- (010)-oriented Bi2Sn2Sc5 surface (Cmce): ML-RPBE adsorption energy of O by RPBE -2.70 eV
- WRe3 (P42/mmc), (112) surface: ML-RPBE adsorption energy of N by RPBE -1.50 eV
- (001)-oriented Ho5SbSe surface (P4/mmm): an ML model of the study of adsorption in HSE06 (starting from r2SCAN's structures) adsorption energy of H by HSE06 -0.94 eV
- (001)-oriented SnPt5Sb surface (I4/mmm): ML-RPBE adsorption energy of H by RPBE -0.39 eV
- (0001)-oriented WBi6O12 surface (R-3): an ML model of the study of adsorption in HSE06 (starting from r2SCAN's structures) adsorption energy of NH3 by HSE06 -0.57 eV
- (0001)-oriented Y12Au surface (P6_3/m): ML-RPBE adsorption energy of N by RPBE -2.88 eV
- (111)-oriented Ni2DyO4 surface (C2/c): an ML model of the study of adsorption in HSE06+D4 (starting from r2SCAN's structures) adsorption energy of OH by HSE06+D4 0.08 eV
- Ni2As3Pd5Pt2N6 (P-42m), (100) surface: ML-RPBE adsorption energy of OH by RPBE 0.35 eV
- (111)-oriented WMnCa2O6 surface (Fm-3m): an ML model of the study of adsorption in HSE06+D4 (starting from r2SCAN's structures) adsorption energy of F by HSE06+D4 -1.15 eV
- (001)-oriented Sc5Sb4S surface (I4/mmm): ML-RPBE adsorption energy of CO by RPBE -0.55 eV
- MgCdSn2As4 (I-4), (100) surface: ML-BEEF-vdW, on RPBE's structures adsorption energy of OOH by BEEF-vdW 2.84 eV
- (10-14)-oriented Y3K2RbO6 surface (P-3m1): ML-r2SCAN meta-GGA adsorption energy of O by r2SCAN 1.83 eV
- PrZrIr (P4/nmm), (001) surface: ML-r2SCAN meta-GGA adsorption energy of F by r2SCAN -2.79 eV
- (010)-oriented Al3BiO6 surface (P-1): ML-RPBE adsorption energy of N by RPBE 2.83 eV
- (0001)-oriented InZnMn4C2 surface (P-6m2): ML-r2SCAN meta-GGA adsorption energy of O by r2SCAN -1.13 eV
- (105)-oriented Ho3As2Se surface (Immm): ML-RPBE adsorption energy of C by RPBE 3.77 eV
- (0001)-oriented Cu5S3 surface (P6_3/mmc): an ML model of the study of adsorption in HSE06 (starting from r2SCAN's structures) adsorption energy of H by HSE06 -0.02 eV
- (100)-oriented SbAs2 surface (Pnnm): ML-r2SCAN meta-GGA adsorption energy of O by r2SCAN 1.11 eV
- La2Co9Si (Immm), (001) surface: ML-RPBE adsorption energy of OH by RPBE -1.30 eV
- Eu4NiRe2O12 (R3m), (0001) surface: ML-RPBE adsorption energy of Cl by RPBE -0.97 eV
- Cr5Rh6Sn (Immm), (110) surface: ML-RPBE adsorption energy of H by RPBE -0.56 eV
- (0001)-oriented Y7As3Se6 surface (P-31m): ML-r2SCAN meta-GGA adsorption energy of O by r2SCAN 0.97 eV
- (11-20)-oriented Au20Fe2V3Nb6 surface (P3m1): ML-RPBE adsorption energy of O by RPBE -1.01 eV
- Fr3TeAsCl16 (P-1), (021) surface: an ML model of the study of adsorption in HSE06 (starting from r2SCAN's structures) adsorption energy of CO by HSE06 -0.07 eV
- (041)-oriented Pd2RhSc5 surface (Pbam): ML-RPBE adsorption energy of O by RPBE -3.17 eV
- (001)-oriented Cd2Cu4MnTi6 surface (I4/mmm): ML-r2SCAN meta-GGA adsorption energy of H by r2SCAN 0.14 eV
- (100)-oriented Nb5N2 surface (C2/c): an ML model of the study of adsorption in HSE06+D4 (starting from r2SCAN's structures) adsorption energy of Cl by HSE06+D4 -2.84 eV
- (112)-oriented Rh5ScSi surface (P4/mmm): ML-RPBE adsorption energy of O by RPBE -0.29 eV
- (001)-oriented Bi2Co9 surface (Cmc2_1): ML-RPBE adsorption energy of N by RPBE 1.29 eV
- (101)-oriented Ag2Rh surface (I4/mmm): ML-RPBE adsorption energy of O by RPBE 1.12 eV
- (001)-oriented Pt11Co2VTi2Sc8 surface (C2/m): ML-RPBE adsorption energy of H by RPBE -0.40 eV
- (001)-oriented AgCaGe surface (Pnma): an ML model of the study of adsorption in HSE06 (starting from r2SCAN's structures) adsorption energy of H by HSE06 -0.33 eV